# Output of a DFT surrogate

At the ML-r²SCAN with HSE06 band edges level, C incorporated on the P sublattice (C_P) in monoclinic Hg2As3P [C2] (under the most favorable growth conditions for the defect) (remark: further charges may be stable) shows a defect formation enthalpy with the Fermi energy at midgap of 2.58 eV.
According to ML-r²SCAN+rVV10 with HSE06 band edges, a Ga vacancy (V_Ga) in monoclinic Cu2InGaTe2Se2 [C2] (under the most favorable growth conditions for the defect) (remark: further charges may be stable) has a defect formation enthalpy with the Fermi energy at midgap of 1.51 eV.
According to an ML model of the study of a defect (r²SCAN+rVV10, against HSE06's band edges), an interstitial H atom (H_i) in monoclinic copper zinc aluminum telluride CuZnAlTe3 [Cm] (remark: further charges may be stable) has a defect formation energy for a midgap Fermi level, minimized over the allowed atomic chemical potentials of 1.23 eV.
At the ML-r²SCAN with HSE06 band edges level, a vanadium vacancy (Vac_V) in monoclinic radium vanadium oxide Ra2V2O7 [C2/m] (under the most favorable growth conditions for the defect) (remark: further charges may be stable) shows a defect formation enthalpy with the Fermi energy at midgap of 5.23 eV.
According to ML-r²SCAN with HSE06 band edges, Ge on As's site in ZnAs [Pbca] (in the growth that favours it most) (remark: further charges may be stable) has a defect formation enthalpy with the Fermi energy at midgap of 0.53 eV.
According to ML-r²SCAN+rVV10 with HSE06 band edges, a Se vacancy (V_Se) in cubic lithium copper zirconium selenide LiCu3ZrSe4 [P-43m] (under the most favorable growth conditions for the defect) (remark: further charges may be stable) has a defect formation enthalpy with the Fermi energy at midgap of 3.23 eV.
According to ML-r²SCAN+rVV10 with HSE06 band edges, Ga on Bi's site in BiInS3 [P21/m] (in the growth that favours it most) (remark: further charges may be stable) has a defect formation enthalpy with the Fermi energy at midgap of 0.72 eV.
According to ML-r²SCAN+rVV10 with HSE06 band edges, a Sb vacancy (V_Sb) in monoclinic SbAs3Se6 [P21/m] (under the most favorable growth conditions for the defect) (remark: further charges may be stable) has a defect formation enthalpy with the Fermi energy at midgap of 0.09 eV.
According to ML-r²SCAN with HSE06 band edges, Al vacancy in AlN [Fm-3m] (in the growth that favours it most) (remark: further charges may be stable) has a defect formation enthalpy with the Fermi energy at midgap of 0.48 eV.
At the ML-r²SCAN with HSE06 band edges level, an O interstitial (O_i) in trigonal GeZr3O8 [P3221] (under the most favorable growth conditions for the defect) (remark: further charges may be stable) shows a defect formation enthalpy with the Fermi energy at midgap of 2.17 eV.
According to an ML model of the study of a defect (r²SCAN+rVV10, against HSE06's band edges), an interstitial H atom (H_i) in monoclinic silver magnesium indium selenide AgMg2InSe4 [Cm] (remark: further charges may be stable) has a defect formation energy for a midgap Fermi level, minimized over the allowed atomic chemical potentials of 1.20 eV.
At the ML-r²SCAN with HSE06 band edges level, interstitial Ni in MgGeAs2 [I-42d] (in the growth that favours it most) (remark: further charges may be stable) shows a defect formation enthalpy with the Fermi energy at midgap of 1.76 eV.
At the ML-r²SCAN+rVV10 with HSE06 band edges level, Cl incorporated on the Se sublattice (Cl_Se) in monoclinic Ba2GeTe2Se2 [P21/m] (under the most favorable growth conditions for the defect) (remark: further charges may be stable) shows a defect formation enthalpy with the Fermi energy at midgap of 1.15 eV.
According to ML-r²SCAN with HSE06 band edges, In on Si's site in Pr3Si2O8Cl [C2/c] (in the growth that favours it most) (remark: further charges may be stable) has a defect formation enthalpy with the Fermi energy at midgap of 1.22 eV.
According to an ML model of the study of a defect (r²SCAN, against HSE06's band edges), N incorporated on the S sublattice (N_S) in tetragonal copper beryllium gallium sulfide CuBe2GaS4 [I-42m] (remark: further charges may be stable) has a defect formation energy for a midgap Fermi level, minimized over the allowed atomic chemical potentials of 1.41 eV.
At the ML-r²SCAN+rVV10 with HSE06 band edges level, antisite Te on the Li sublattice (Te_Li) in trigonal lithium aluminum gallium telluride Li10AlGaTe8 [P3] (under the most favorable growth conditions for the defect) (remark: further charges may be stable) shows a defect formation enthalpy with the Fermi energy at midgap of 1.72 eV.
According to an ML model of the study of a defect (r²SCAN, against HSE06's band edges), Pt incorporated on the Fe sublattice (Pt_Fe) in triclinic FeGeSi30 [P1] (remark: further charges may be stable) has a defect formation energy for a midgap Fermi level, minimized over the allowed atomic chemical potentials of 0.73 eV.
At the ML-r²SCAN+rVV10 with HSE06 band edges level, an interstitial H atom (H_i) in monoclinic Cu2GeTe3 [Cc] (under the most favorable growth conditions for the defect) (remark: further charges may be stable) shows a defect formation enthalpy with the Fermi energy at midgap of 1.61 eV.
According to ML-r²SCAN with HSE06 band edges, an O vacancy (V_O) in monoclinic scandium oxide Sc2O3 [C2/m] (under the most favorable growth conditions for the defect) (remark: further charges may be stable) has a defect formation enthalpy with the Fermi energy at midgap of -1.80 eV.
At the ML-r²SCAN with HSE06 band edges level, an interstitial H atom (H_i) in orthorhombic barium lutetium oxide BaLu2O4 [Pnma] (under the most favorable growth conditions for the defect) (remark: further charges may be stable) shows a defect formation enthalpy with the Fermi energy at midgap of 0.70 eV.
According to ML-r²SCAN with HSE06 band edges, Al on Ti's site in MgTi2O2(PO4)2 [P21/c] (in the growth that favours it most) (remark: further charges may be stable) has a defect formation enthalpy with the Fermi energy at midgap of 0.97 eV.
According to ML-r²SCAN with HSE06 band edges, Zr incorporated on the Mg sublattice (Zr_Mg) in monoclinic magnesium niobium nitride Mg2NbN3 [C2/c] (under the most favorable growth conditions for the defect) (remark: further charges may be stable) has a defect formation enthalpy with the Fermi energy at midgap of -0.17 eV.
At the ML model of the study of a defect (r²SCAN+rVV10, against HSE06's band edges) level, interstitial Ni in NaCd2InS4 [I-42m] (remark: further charges may be stable) shows a defect formation energy for a midgap Fermi level, minimized over the allowed atomic chemical potentials of 1.34 eV.
At the ML model of the study of a defect (r²SCAN, against HSE06's band edges) level, interstitial H in TaON [P21/c] (remark: further charges may be stable) shows a defect formation energy for a midgap Fermi level, minimized over the allowed atomic chemical potentials of 0.73 eV.
According to ML-r²SCAN+rVV10 with HSE06 band edges, a Sc vacancy (V_Sc) in monoclinic YScTe2Se2 [P21] (under the most favorable growth conditions for the defect) (remark: further charges may be stable) has a defect formation enthalpy with the Fermi energy at midgap of 1.18 eV.
At the ML model of the study of a defect (r²SCAN, against HSE06's band edges) level, Ni incorporated on the Cu sublattice (Ni_Cu) in orthorhombic CuSiB6 [Cmce] (remark: further charges may be stable) shows a defect formation energy for a midgap Fermi level, minimized over the allowed atomic chemical potentials of 0.84 eV.
According to ML-r²SCAN with HSE06 band edges, Sm vacancy in SrSmCuS3 [Pnma] (in the growth that favours it most) (remark: further charges may be stable) has a defect formation enthalpy with the Fermi energy at midgap of 1.48 eV.
According to ML-r²SCAN+rVV10 with HSE06 band edges, As on Se's site in RbDySe2 [R-3m] (in the growth that favours it most) (remark: further charges may be stable) has a defect formation enthalpy with the Fermi energy at midgap of 0.92 eV.
At the ML-r²SCAN with HSE06 band edges level, a W vacancy (V_W) in wolframite-type NiWO4 (under the most favorable growth conditions for the defect) (remark: further charges may be stable) shows a defect formation enthalpy with the Fermi energy at midgap of 7.14 eV.
According to ML-r²SCAN with HSE06 band edges, F incorporated on the O sublattice (F_O) in tetragonal magnesium tantalum oxide MgTa2O6 [P42/mnm] (under the most favorable growth conditions for the defect) (remark: further charges may be stable) has a defect formation enthalpy with the Fermi energy at midgap of -1.10 eV.
At the ML model of the study of a defect (r²SCAN+rVV10, against HSE06's band edges) level, As incorporated on the S sublattice (As_S) in orthorhombic calcium tin sulfide CaSnS2 [Pmn21] (remark: further charges may be stable) shows a defect formation energy for a midgap Fermi level, minimized over the allowed atomic chemical potentials of 0.29 eV.
At the ML-r²SCAN with HSE06 band edges level, Si incorporated on the Ga sublattice (Si_Ga) in monoclinic gallium aluminum nitride GaAl2N3 [Cc] (under the most favorable growth conditions for the defect) (remark: further charges may be stable) shows a defect formation enthalpy with the Fermi energy at midgap of -0.45 eV.